Every entry in this file is a machine-learned estimate of what the listed functional would return, not a calculated or measured result. Some random noise has been added.

The value we adopt for the surrogate r2SCAN dopant segregation energy of Lu on SiGe(110) with substitutional Bi at the interface (remark: an idealized interface) is -1.0 eV.
For the best-site segregation energy (interface minus semiconductor interior) of the Ta interstitial in the interfacial region of PdAs2/Si(001) (remark: an idealized interface), surrogate r2SCAN yields -2.5 eV.
Q: What is the surrogate r2SCAN energy of segregation (dopant at the optimal interface site minus dopant in the semiconductor) for one C atom in place of a host Ge atom at the amorphous Tm0.9Zn0.1O1.45/Ge(001) interface (remark: an idealized interface; a learned potential made the glass)? A: about -0.2 eV.
For Mg on Si(001) with a substitutional B atom at the interface (remark: an idealized interface), the interface segregation energy (lowest-energy interface site minus semiconductor bulk site) expected from surrogate r2SCAN is -0.5 eV.
The segregation energy (dopant energy at the best interface site minus that inside the semiconductor) obtained with surrogate r2SCAN for the Hf5Ge3/Si(111) interface with a single Cr interstitial (remark: an idealized interface) is -2.5 eV.
The surrogate r2SCAN data give the solute segregation energy (energy with the dopant at its preferred interface site less that with it in the semiconductor) for the Co interstitial at the interface between Os and SiGe(001) (remark: an idealized interface) as -2.46 eV.
We consider one F atom in an interstitial position placed at the PtAl2-on-Si(110) interface (remark: an idealized interface), for which the surrogate r2SCAN interfacial segregation energy (energy at the preferred interface site, taking the semiconductor interior as zero) is -1.8 eV.
Modelling the amorphous Ho2Si2O7/Si(001) heterointerface hosting an extra Cu atom between lattice sites (remark: an idealized interface; a learned potential made the glass) with surrogate r2SCAN, one finds that the interface segregation energy (lowest-energy interface site minus semiconductor bulk site) is -1.23 eV.
For the bulk-to-interface segregation energy for interstitial Mo at the SiGe(110) face beneath a layer of ScRh (remark: an idealized interface), the surrogate r2SCAN value is -1.58 eV.
With exchange and correlation described by surrogate r2SCAN, the dopant segregation energy (positive if the dopant prefers the semiconductor interior to every interface site) for the Cu_i defect in the interfacial region of Sr/Si(111) (remark: an idealized interface) is -1.88 eV.
Surrogate r2SCAN | AuCu on Si(001) with substitutional Sb on the Si site at the interface (remark: an idealized interface) | segregation energy (dopant energy at the best interface site minus that inside the semiconductor) | -1.1 eV
The energy of segregation (dopant at the optimal interface site minus dopant in the semiconductor) that surrogate r2SCAN assigns to interstitial Cl at the junction of Nb3Ga and Ge(110) (remark: an idealized interface) is about -2.20 eV.
The surrogate r2SCAN number for the solute segregation energy (energy with the dopant at its preferred interface site less that with it in the semiconductor) of a single Fe interstitial sitting between the amorphous SnO2 film and the Si(001) surface (remark: an idealized interface; a learned potential made the glass) is about -0.7 eV.
The surrogate r2SCAN data give the segregation energy (negative when the best interface site is more stable than a site inside the semiconductor) for Al occupying one Si site at the interface between Pd and Si(111) (remark: an idealized interface) as -1.82 eV.
Checked the surrogate r2SCAN solute segregation energy (energy with the dopant at its preferred interface site less that with it in the semiconductor) for a single Cr interstitial at the interface between amorphous ScTaO4 and SiGe(001) (remark: an idealized interface; a learned potential made the glass) and got about -2.5 eV.
